Estimated by a model fitted to DFT

Ta3Al2C(110)/TiSe(10-10) junction / ML-estimated r²SCAN+rVV10 / ideal work of separation (W_sep) 2.6 J m⁻²
YGa2(11-20)/Sr(0001) junction / ML-estimated r²SCAN+rVV10 / ideal work of separation (W_sep) 2 J m⁻²
ThSe(100)/BAs(110) junction / ML-estimated r²SCAN+rVV10 (remark: this method failed a lab check: work of separation) / ideal work of separation (W_sep) 1.6 J m⁻²
cubic GaN(110)/NaBr(100) junction / ML-estimated r²SCAN+rVV10 / ideal work of separation (W_sep) 0.4 J m⁻²
β-W(110)/TiB(001) junction / ML-estimated r²SCAN+rVV10 / ideal work of separation (W_sep) 5.4 J m⁻²
P6/mmm YCu5(10-10) on P63/mmc Ti3Al(0001) / ML-estimated r²SCAN+rVV10 / ideal work of separation (W_sep) 3.3 J m⁻²
Pt(111) on N-ended Ta2N(−12−11) (ε-Fe2N structure) / ML-estimated r²SCAN+rVV10 (remark: this method has passed no lab check, and failed one on pairs that react) / separation work 4.2 J m⁻²
Cu2ZnSiS4(010)/CaO2H2(0001) junction / ML-estimated r²SCAN+rVV10 / ideal work of separation (W_sep) 0.3 J m⁻²
P-62m Pd2Si(0001) on Fd-3m LaRu2(111) / ML-estimated r²SCAN+rVV10 / ideal work of separation (W_sep) 2.8 J m⁻²
TaB2(10-12)/GaSb(110) junction / ML-estimated r²SCAN+rVV10 (remark: this method failed a lab check: work of separation) / ideal work of separation (W_sep) 1.8 J m⁻²
Pm-3m TiRu(111) on P-6m2 GaSe(0001) / ML-estimated r²SCAN+rVV10 (remark: this method failed a lab check: work of separation) / ideal work of separation (W_sep) 1.5 J m⁻²
LaGa2(0001)/Cu2GeTe3(121) junction / ML-estimated r²SCAN+rVV10 / ideal work of separation (W_sep) 2.3 J m⁻²
Fm-3m TiN(100) on R-3 Ba2BiSbO6(11-20) / ML-estimated r²SCAN+rVV10 (remark: this method failed a lab check: work of separation) / ideal work of separation (W_sep) 1.5 J m⁻²
P6/mmm YCo5(0001) on C2/m CuAl(10-1) / ML-estimated r²SCAN+rVV10 / ideal work of separation (W_sep) 4 J m⁻²
YRh2(110)/Bi(01-12) junction / ML-estimated r²SCAN+rVV10 / ideal work of separation (W_sep) 2.5 J m⁻²
Ga(111)/hexagonal Co(10-11) junction / ML-estimated r²SCAN+rVV10 / ideal work of separation (W_sep) 3.5 J m⁻²
Ag(110)/TiSi(001) junction / ML-estimated r²SCAN+rVV10 / ideal work of separation (W_sep) 2.1 J m⁻²
ZnSb(100)/Cu2CdSnS4(001) junction / ML-estimated r²SCAN+rVV10 / ideal work of separation (W_sep) 0.4 J m⁻²
Ti3O(0001)/Ba3V2O8(0001) junction / ML-estimated r²SCAN+rVV10 (remark: this method failed a lab check: work of separation) / ideal work of separation (W_sep) 0.5 J m⁻²
Al(100)/Re(10-11) junction / ML-estimated r²SCAN+rVV10 / ideal work of separation (W_sep) 4.7 J m⁻²
fcc Co(100)/SrZn2As2(10-11) junction / ML-estimated r²SCAN+rVV10 (remark: this method failed a lab check: work of separation) / ideal work of separation (W_sep) 1.9 J m⁻²
HfMo2(100)/IrSi(011) junction / ML-estimated r²SCAN+rVV10 / ideal work of separation (W_sep) 4.6 J m⁻²
PtGe(001)/V6Si5(110) junction / ML-estimated r²SCAN+rVV10 / ideal work of separation (W_sep) 2.8 J m⁻²
LaTe(100)/Tb(0001) junction / ML-estimated r²SCAN+rVV10 / ideal work of separation (W_sep) 1.3 J m⁻²